| crystal | symmetry | method | birefringence at long wavelengths |
|---|---|---|---|
| rhombohedral Hf4Ni3Ag6C2O18 | No. 148 | ML-r2SCAN shifted to the HSE06 gap | 0.027 |